In place of calculations or measurements, all entries below give a machine-learned model's estimate of what the named method would yield. Some random noise has been added.

The ML-predicted r2SCAN+rVV10 relaxed film-substrate work of separation for the Cu(111)/ZrC(001) (rock salt structure) junction incorporating N at 10.5 atoms per nm² (remark: this method has passed no lab check, and failed one on pairs that react) is 1.5 J/m2.
Within ML-predicted HSE06, the neutral-pair binding energy (positive when the pair is more stable than its separate neutral parts) for substitutional Br on the Ge site and the V_Ge defect on neighbouring sites in SiGe (F-43m) comes to 2.8 eV.
Using ML-predicted HSE06, we find that the pairing energy (isolated neutral defects minus neutral pair, positive if bound) for Al occupying one Ge site paired with the Be-on-Si substitution at nearest-neighbour distance in SiGe is 0.00 eV.
Applied to the Sc-on-Si substitution adjacent to the Ti-on-Si substitution in silicon, ML-predicted HSE06 gives the pairing energy (isolated neutral defects minus neutral pair, positive if bound) as 2.0 eV.
Property: interface segregation energy (referenced to the dopant inside the semiconductor, negative if the best interface site attracts it); system: the C_i defect at the boundary between Si(110) and a film of Ta3Au (relaxed from COD 1510309) (remark: an idealized interface); ML-predicted r2SCAN value: -3.5 eV.
For the impurity-modified work of separation for Pt(111) on β-YF3-type YF3(010) with 10.8 atoms/nm² of F where the two meet (remark: this method failed a lab check: a work of adhesion's change between two substrates), the ML-predicted r2SCAN+rVV10 value is 0.5 J/m².
In the ML-predicted r2SCAN description of the Li(110)/rock salt-type HfC(110) stack with O at 1 monolayer coverage between the layers (remark: not checked against measurements), the impurity-modified work of separation is about 1.70 J/m².
What does ML-predicted r2SCAN+rVV10 give for the work of adhesion (energy per area to part the interface into relaxed surfaces, leaving the impurity where the energy is lower) of Ga(010) bonded to SiC(11-20) (4H structure) with a sheet density of 1.1e15 H atoms per cm² in between (remark: this method failed its lab check)? 1.3 J/m2.
System: the Ir(111)/RuO2(101) (rutile structure) interface after the addition of 7.2 S atoms per square nanometre (remark: not checked against measurements); functional: ML-predicted r2SCAN; work of separation (relaxed separated slabs minus the joined interface, per unit area, with the impurity on its preferred side): about 0.2 J/m².
With exchange and correlation described by ML-predicted r2SCAN, the minimum segregation energy (interface minus semiconductor interior, at the most favourable site) for the ErSb (rock salt)/SiGe(110) heterointerface hosting an interstitial Al atom (remark: an idealized interface) is -3.7 eV.
Going by ML-predicted HSE06, the defect-pair binding energy (all species neutral, positive for attraction) for Bi on the Mo sublattice and substitutional Cl on the S site side by side in MoS2 (P63/mmc) should be 2.1 eV.
When a layer of Ru(0001) on a substrate of X1 oxyorthosilicate-type La2SiO5(-101) with 1.2e15 atoms/cm² of S sandwiched between them (remark: not checked against measurements) is treated with ML-predicted r2SCAN, the relaxed work of separation (impurity left on the energetically preferred surface) is about 0.2 J/m2.
The entry for one As atom in place of a host N atom and interstitial Au side by side in bulk hexagonal BN records the ML-predicted HSE06 complex binding energy (sum of the two neutral formation energies minus that of the neutral pair) as 1.20 eV.
In this work, the pair stabilization energy (energy saved by combining two neutral defects into a neutral complex) for the nearest-neighbour configuration of an adsorbed Ti atom and the Sc adatom in monolayer WS2 at the ML-predicted HSE06 level is about 2.06 eV.
Estimated defect-defect binding energy for a complex of the La-on-Si substitution and Zn on the Si sublattice at nearest-neighbour separation in SiGe, ordered as zinc blende (the real alloy is random) (remark: all defects neutral) (ML-predicted HSE06): 1.09 eV.
